Machine-learned estimates follow: all values approximate what the named method would give, and none is a calculation or measurement. Some random noise has been added.

[ML-r2SCAN+rVV10] The film-substrate work of separation (including relaxation, with the impurity remaining on the surface where it is more stable) for Bi(0001) deposited over 2.43 ML of Al on fluorite-type CoSi2(111) (remark: this method has passed no lab check, and failed one on pairs that react) is 1.2 J/m².
Based on ML-HSE06, the binding energy (energy released when two neutral defects form a neutral pair) for θ-Al2O3 containing one P atom in place of a host O atom and Re on the Al sublattice as nearest neighbours is estimated at about 2.0 eV.
For the trap binding energy (last interstitial only, all species neutral, positive if trapped) for a single Ni interstitial added to a monovacancy with one C substituted in its first shell in Ge, the ML-HSE06 value is 3.38 eV.
For the association energy (energy released on pairing, with all species neutral) of the 1NN complex of the Zn-on-Si substitution with the Au_Si substitutional defect in silicon, ML-HSE06 yields 0.86 eV.
With the ML-r2SCAN functional, the segregation energy (final minus initial energy as the dopant leaves the semiconductor interior for the best interface site) for a single Cu interstitial at the junction of Pt2Ge (Fe2P type) and Si(111) (remark: an idealized interface) works out to -1.5 eV.
For the neutral-pair binding energy for the Te_O substitutional defect and one Co atom in an interstitial position in adjacent positions in the TiO2 (P42/mnm) lattice, the ML-HSE06 value is about -0.5 eV.
The ML-HSE06 result for the pairing energy (isolated neutral defects minus neutral pair, positive if bound) of zinc-blende GaSb with the Ga monovacancy sitting right next to N substituting for Sb is 0.4 eV.
The value we adopt for the ML-HSE06 trap binding energy (last interstitial only, all species neutral, positive if trapped) of one W atom in an interstitial position held at the Te2V cluster in germanium is 2.18 eV.
In this work, the work of adhesion (energy per area to part the interface into relaxed surfaces, leaving the impurity where the energy is lower) for BaSO4(100) (baryte structure) covered first with S at a dose of 6.9e14 cm^-2 and then with Au(111) (remark: this method failed a lab check: a work of adhesion's change between two substrates) at the ML-r2SCAN+rVV10 level is 0.2 J/m2.
For the V_S defect in the first coordination shell of the F adatom in monolayer WS2 (remark: all defects neutral), we find the ML-HSE06 pairwise binding energy to be 3.88 eV.
ML-r2SCAN relaxed separation energy per unit area for the La(001)/B-ended aluminium diboride-type TiB2(0001) interface after the addition of C at a coverage of 1.29 ML (remark: not checked against measurements): 1.68 J/m2.
ML-HSE06 neutral binding energy (referenced to the two isolated neutral defects, positive if pairing is favoured) for a pair of adjacent defects in GaSb comprising substitutional O on the Sb site and an interstitial O atom: 1.3 eV.
The entry for the B_Ge substitutional defect at the boundary between Ge(110) and a film of Cu (remark: an idealized interface) records the ML-r2SCAN interface segregation energy (lowest-energy interface site minus semiconductor bulk site) as -0.2 eV.
For reference, the ML-r2SCAN relaxed adhesion energy (work per area to split the interface, minimized over which surface keeps the impurity) for Cr(110) on N-ended TaN(11-21) (ε-TaN structure) with Cl impurities at 8.6e14 cm⁻² trapped beneath the film (remark: not checked against measurements) is 0.2 J/m2.
Checked the ML-HSE06 neutral-state binding energy for a pair of adjacent defects in BN (P63/mmc) comprising interstitial Al and the Co_i defect and got 3.3 eV.
Here the segregation energy (final minus initial energy as the dopant leaves the semiconductor interior for the best interface site) for C at a site normally held by Si at the boundary between Si(111) and a film of Gd5Si3 (remark: an idealized interface) is given by ML-r2SCAN as -0.6 eV.
If ML-r2SCAN is used for an interstitial H atom at the junction of Bi and Ge(001) (remark: an idealized interface), the resulting interface segregation energy (referenced to the dopant inside the semiconductor, negative if the best interface site attracts it) is -0.53 eV.
